KCaAlTe3 in Cmc2_1 by ML-r²SCAN+rVV10 => formation energy -1.22 eV per atom
Dy3InSe2 in Immm by ML-r²SCAN+rVV10 => formation energy -1.58 eV per atom